Approximate values from a learned model for real and hypothetical materials (not simulated directly)

compound	space group	method	result
Mg8Hg4S3O9	Fdd2	ML-r2SCAN+rVV10, averaged at 300 K	mean hole effective mass mh* 1.76 m₀
MgCd2Sb6	I4122	ML-r2SCAN+rVV10	hole effective mass 0.42 m₀
Ta2SbO7	Pna21	ML-r2SCAN+rVV10	hole effective mass 5.2 m₀
Rb2PdF6	Fm-3m	ML-r2SCAN	hole effective mass 12.3 m₀
OsPTe	P21/c	ML-r2SCAN+rVV10	hole effective mass 0.69 m₀
arsenic(II) sulfide	C2/m	ML-r2SCAN+rVV10	hole effective mass 0.56 m₀
Ba3Ca8FeW3N14	Cm	ML-r2SCAN	hole effective mass 10.8 m₀
ordered Hg0.5Cd0.5Te	Cm	ML-r2SCAN+rVV10	hole effective mass 0.48 m₀
Na4InOsO6	C2	ML-r2SCAN	hole effective mass 10.3 m₀
ordered Rb0.8K0.2Br	Immm	ML-r2SCAN+rVV10	hole effective mass 3.15 m₀
Sn30H40N2O2Se4	P-1	ML-r2SCAN+rVV10	hole effective mass 1.23 m₀
AlBiSe	Pnma	ML-HSE06 with spin-orbit coupling where it matters, averaged at 300 K, over all directions	⟨mh*⟩ (HSE06) 0.51 m₀